Surrogate-model predictions

Within ML-HSE06, the B_Si-Sc_Si pair in beta-Si3N4 (remark: shallow levels aren't counted) is found to have a ε(-1/-2) referenced to the valence band edge of 1.82 eV.

A complex of one Zn atom in place of a host Ga atom and the Co interstitial at nearest-neighbour separation in zinc-blende GaAs (F-43m) was studied in estimated HSE06, where its charge-neutral pair binding energy equals 1.8 eV.